Estimates for ideal, clean interfaces

Calculations on Pm-3m TbZn(100) on P-31m CdAs2O6(10-10) with ML-estimated r2SCAN+rVV10 (remark: this method failed a lab check: work of separation) yield a work of separation of 5.45 J/m². Calculations on a MAX-phase Zr2InN(0001)/palmierite-type Ba3V2O8(0001) junction with ML-estimated r2SCAN+rVV10 (remark: this method failed a lab check: work of separation) yield a work of separation of 0.36 J/m². With ML-estimated r2SCAN+rVV10, we obtain for a hexagonal Ru(0001)/rhombohedral NaInSe2(11-20) junction (remark: this method failed a lab check: work of separation) a work of separation of 2.09 J/m². With ML-estimated r2SCAN+rVV10, we obtain for an AlB2-type ThNi2(10-11)/cubic SrO(100) junction (remark: this method failed a lab check: work of separation) a work of separation of 0.98 J/m². With ML-estimated r2SCAN+rVV10, we obtain for a bcc Cr(110)/tetragonal Nb3B2(111) junction a work of separation of 4.39 J/m². Calculations on Ti-terminated Ti2AlN(0001) (211 MAX structure) covered by Pt3Sn(111) with ML-estimated r2SCAN+rVV10 (remark: this method has passed no lab check, and failed one on pairs that react) yield a work of separation of 5.1 J/m². With ML-estimated r2SCAN+rVV10, we obtain for a tetragonal LuPO4(100)/zircon-type ZrSiO4(100) junction a work of separation of 2.28 J/m². With ML-estimated r2SCAN+rVV10, we obtain for a rhombohedral AgScO2(11-20)/trigonal MgCl2(0001) junction a work of separation of 0.31 J/m². Calculations on a tetragonal MnIr(101)/tetragonal TmOI(001) junction with ML-estimated r2SCAN+rVV10 (remark: this method failed a lab check: work of separation) yield a work of separation of 0.71 J/m². With ML-estimated r2SCAN+rVV10, we obtain for a cubic MgTe2(110)/cubic CsPbBr3(110) junction a work of separation of 0.51 J/m². Calculations on an orthorhombic LaScO3(111)/rhombohedral RbLuSe2(10-14) junction with ML-estimated r2SCAN+rVV10 yield a work of separation of 0.81 J/m². Calculations on a rhombohedral CdCN2(11-20)/cubic ZnS(110) junction with ML-estimated r2SCAN+rVV10 yield a work of separation of 0.68 J/m². Calculations on a monoclinic TiO(001)/hexagonal WC(11-20) junction with ML-estimated r2SCAN+rVV10 yield a work of separation of 3.22 J/m². With ML-estimated r2SCAN+rVV10, we obtain for a L12 NbRh3(100)/cubic Cu3NbSe4(110) junction (remark: this method failed a lab check: work of separation) a work of separation of 2.26 J/m². Calculations on I41/amd TbVO4(100) on I-42d AgAlTe2(101) with ML-estimated r2SCAN+rVV10 yield a work of separation of 0.57 J/m². With ML-estimated r2SCAN+rVV10, we obtain for I-42d CuGaS2(110) on Fm-3m CdF2(110) a work of separation of 1.12 J/m². With ML-estimated r2SCAN+rVV10, we obtain for Pt3Sn(111) on GeO2(0001) (quartz structure) (remark: this method failed a lab check: a work of adhesion's change between two substrates) a work of separation of 0.5 J/m². With ML-estimated r2SCAN+rVV10, we obtain for a 413 MAX phase AlTi4N3(0001)/rhombohedral MgTiO3(0001) junction (remark: this method failed a lab check: work of separation) a work of separation of 3 J/m². With ML-estimated r2SCAN+rVV10, we obtain for a rutile-type IrO2(100)/tetragonal ZnGeAs2(110) junction (remark: this method failed a lab check: work of separation) a work of separation of 1.91 J/m². Calculations on a cubic ThN(100)/tetragonal Fe2B(211) junction with ML-estimated r2SCAN+rVV10 yield a work of separation of 2.83 J/m². With ML-estimated r2SCAN+rVV10, we obtain for an orthorhombic Nb2B3(010)/hexagonal ZnO(10-10) junction (remark: this method failed a lab check: work of separation) a work of separation of 2.36 J/m². Calculations on P-6m2 TaN(10-11) on R-3 Pd20Te7(01-12) with ML-estimated r2SCAN+rVV10 yield a work of separation of 3.53 J/m². With ML-estimated r2SCAN+rVV10, we obtain for a hexagonal WN(10-10)/orthorhombic CaBr2(010) junction (remark: this method failed a lab check: work of separation) a work of separation of 0.27 J/m². With ML-estimated r2SCAN+rVV10, we obtain for a tetragonal BaMoO4(001)/hexagonal CuScO2(11-20) junction a work of separation of 0.98 J/m².